ML-r2SCAN+rVV10 shifted to the HSE06 gap predicts that Cs5KCl6 in C2/m has a static index of refraction (electronic only) of 1.569.

ML-r2SCAN shifted to the HSE06 gap gives Sr2Nb3Bi3O14 in Pnma a static index of refraction (electronic only) of 2.24.

ML-r2SCAN shifted to the HSE06 gap predicts that K2Sn(BiO3)2 in R-3m has a static index of refraction (electronic only) of 2.02.

ML-r2SCAN shifted to the HSE06 gap gives Mg15ZnC8 in F-43m a static index of refraction (electronic only) of 2.91.

ML-r2SCAN shifted to the HSE06 gap predicts that Ba2K3OsO6 in C2/m has a static index of refraction (electronic only) of 1.96.

ML-r2SCAN shifted to the HSE06 gap predicts that Ca3GeO5 in R3m has a static index of refraction (electronic only) of 1.76.

ML-r2SCAN shifted to the HSE06 gap gives ordered scheelite-type bismuth iron molybdate a static index of refraction (electronic only) of 2.32.

ML-r2SCAN shifted to the HSE06 gap predicts that Mg4MnSe5 in C2/m has a static index of refraction (electronic only) of 2.48.

ML-r2SCAN+rVV10 shifted to the HSE06 gap gives Cs3Ca2TaO6 in C2/m a static index of refraction (electronic only) of 1.92.

ML-r2SCAN shifted to the HSE06 gap with spin–orbit coupling predicts that Ca2SbAsBr2O4 in Cm has a static index of refraction (electronic only) of 1.97.

ML-r2SCAN+rVV10 shifted to the HSE06 gap gives Rb4Hf5O12 in R-3 a static index of refraction (electronic only) of 1.87.

ML-r2SCAN+U shifted to the HSE06 gap gives BeNiF4 in Cmmm a static index of refraction (electronic only) of 1.450.